compound & space group & case & functional & remark & result \\
\hline
Ti$_3$Ca$_2$O$_8$ & C2/m & Rh-on-Ti substitution & ML-DD-RSH-CAM & further charges may be stable & (+/0) charge transition level above the VBM 1.9 eV \\
a-C$_{73}$Nb$_{16}$B$_{11}$ (density 2.051 g/cm³) & - & - & ML-r2SCAN+rVV10 & a learned potential made the glass & formation energy 0.3 eV per atom \\